Predictions of a model fitted to DFT for real and hypothetical materials (not simulated directly)

Crystal  Symmetry  Case  Theory  Remark  Transition level above valence band (+1/0) [eV]
monoclinic Ba2SiSb6  C2/c  Si_i center  ML-r²SCAN+rVV10 with HSE06 band edges  further charges may be stable  0.41
Na9Li6Ta5Te20  P1  W on Ta's site  ML-r²SCAN+rVV10 with HSE06 band edges  further charges may be stable  0.91
rhombohedral strontium zincate (SrZnO2)  R-3m  F_O center  ML-HSE06 hybrid DFT  further charges may be stable  3.53
beta-zirconium nitride bromide  -  Nb_Zr center  ML-HSE06 hybrid DFT  further charges may be stable  2.11
tetragonal gallium(III) antimonide (GaSb)  I4/m  V_Sb center  ML-r²SCAN with HSE06 band edges  further charges may be stable  0.28
monoclinic MgBe7S8  C2  V_S center  ML-HSE06 hybrid DFT  further charges may be stable  2.53
tetragonal MgSnAs2  I-42d  Sn_Mg center  ML-r²SCAN+rVV10 with HSE06 band edges  further charges may be stable  1.22
monoclinic Zn3TeSe2  Cc  Al_Zn center  ML-HSE06 hybrid DFT  further charges may be stable  2.26
BiHf8Zr7O32  P1  interstitial H  ML-DD-RSH-CAM  further charges may be stable  2.60
grossular (Ca3Al2Si3O12)  -  Al_Ca center  ML-HSE06 hybrid DFT  further charges may be stable  6.27
Sr6SeS5  C2/m  F on S's site  ML-r²SCAN+rVV10 with HSE06 band edges  further charges may be stable  3.30
tetragonal BaHfN2  P4/nmm  Cu_Hf center  ML-HSE06 hybrid DFT  further charges may be stable  0.28
triclinic In7As7HC2N3  P1  As_In center  ML-HSE06 hybrid DFT  further charges may be stable  0.52
tetragonal Ba4Bi2O  I4/mmm  V_O center  ML-r²SCAN+rVV10 with HSE06 band edges  further charges may be stable  0.96
Sn7ZrO16  P1  Zr vacancy  ML-r²SCAN with HSE06 band edges  further charges may be stable  1.30
orthorhombic Sr7GeN6  Pbcn  Se_Ge center  ML-DD-RSH-CAM  further charges may be stable  1.96